Approximate values from a learned model for known or invented materials (not simulated directly)

1. TiMnCu<sub>4</sub>Al<sub>2</sub> (P4/mmm, #123): ML-DFT (r2SCAN) ħω_p 4.13 eV
2. amorphous Co-P-Y (23 at.% P and 15 at.% Y, balance Co): ML-DFT (r2SCAN) (remark: a learned potential made the glass) formation energy -0.39 eV/atom